Fm-3m TiN(100)/P6_3/mmc WS2(0001) interface by ML-r2SCAN+rVV10 with HSE06 band edges (remark: this method failed a lab check) -> electron Schottky barrier 0.26 eV
Pm-3m YB6(110)/P4_2/nmc ZrO2(101) interface, coincidence cell 3 by ML-r2SCAN+rVV10 with HSE06 band edges (remark: this method failed a lab check) -> electron Schottky barrier 1.50 eV